Machine-learning estimates, not calculations

At the ML-predicted HSE06 level, Ge on C's site next to O on C's site in 4H-SiC [P63mc] shows an association energy (isolated defects minus complex) for Ge_C^{0} + O_C^{2+} → (Ge_C–O_C)^{2+} of 0.28 eV.